Estimates for ideal, clean interfaces

In (001) deposited on Y2Ge2O7 (001); estimated r2SCAN+rVV10 (remark: this method failed a lab check: work of separation); work of separation (WoS): 0.7 J m⁻²
hexagonal NbN (10-10) deposited on CrN (100); estimated r2SCAN+rVV10 (remark: this method failed a lab check: work of separation); work of separation (WoS): 3.67 J m⁻²
TaSe3 (10-1) deposited on ZrRu (100); estimated r2SCAN+rVV10; work of separation (WoS): 2.67 J m⁻²
Fm-3m ThN(100) on I41/a BaMoO4(001); estimated r2SCAN+rVV10 (remark: this method failed a lab check: work of separation); work of separation (WoS): 1.5 J m⁻²
YbSi2 (11-20) deposited on Mo3Al2C (100); estimated r2SCAN+rVV10; work of separation (WoS): 2.88 J m⁻²
Y (0001) coating on Sr-terminated SrHfO3 (101) (orthorhombic perovskite structure); estimated r2SCAN+rVV10 (remark: this method failed a lab check: a work of adhesion's change between two substrates); interfacial cleavage energy: 1.4 J m⁻²
I-42d AgGaSe2(101) on Fm-3m SrSe(100); estimated r2SCAN+rVV10; work of separation (WoS): 0.42 J m⁻²
TiSb2 (101) deposited on Ni3P (100); estimated r2SCAN+rVV10; work of separation (WoS): 2.46 J m⁻²
Na2Se (111) deposited on AlN (0001)B; estimated r2SCAN+rVV10; work of separation (WoS): 1.33 J m⁻²
Zr5Si3 (0001) deposited on NbSi2 (0001); estimated r2SCAN+rVV10; work of separation (WoS): 4.03 J m⁻²
P4/mmm NbRu(101) on Fm-3m Pd(111); estimated r2SCAN+rVV10; work of separation (WoS): 4.78 J m⁻²
Mo5Ge3 (110) deposited on NiAl (110); estimated r2SCAN+rVV10; work of separation (WoS): 3.17 J m⁻²
In (101) coating on O-terminated PdCoO2 (0001) (delafossite structure); estimated r2SCAN+rVV10 (remark: this method has passed no lab check, and failed one on pairs that react); interfacial cleavage energy: 2.75 J m⁻²
Tc (0001) deposited on RuO2 (101); estimated r2SCAN+rVV10; work of separation (WoS): 3.59 J m⁻²
LaZn (110) deposited on AlP (100); estimated r2SCAN+rVV10 (remark: this method failed a lab check: work of separation); work of separation (WoS): 2.2 J m⁻²
Pm-3m RuAl(110) on P6/mmm FeSn(10-10); estimated r2SCAN+rVV10; work of separation (WoS): 2.58 J m⁻²
P-31m Ta2N(10-10) on Im-3m Mo(110); estimated r2SCAN+rVV10; work of separation (WoS): 4.43 J m⁻²
TiRe (100) deposited on BaF2 (110); estimated r2SCAN+rVV10 (remark: this method failed a lab check: work of separation); work of separation (WoS): 0.92 J m⁻²
PdGe (101) deposited on Sb2Te2Se (0001); estimated r2SCAN+rVV10 (remark: this method failed a lab check: work of separation); work of separation (WoS): 0.85 J m⁻²
YbHg (100) deposited on AuZn (100); estimated r2SCAN+rVV10; work of separation (WoS): 2.98 J m⁻²
Pm-3m LaSn3(100) on I-4 ZnGa2Se4(100); estimated r2SCAN+rVV10 (remark: this method failed a lab check: work of separation); work of separation (WoS): 0.89 J m⁻²
SmSF (001) deposited on ZnSnP2 (100); estimated r2SCAN+rVV10; work of separation (WoS): 0.57 J m⁻²
MgSe (100) deposited on Sr2In2O5 (100); estimated r2SCAN+rVV10; work of separation (WoS): 1.17 J m⁻²
P63/mmc Ru(10-10) on Pnma AlO2H(100); estimated r2SCAN+rVV10 (remark: this method failed a lab check: work of separation); work of separation (WoS): 1.01 J m⁻²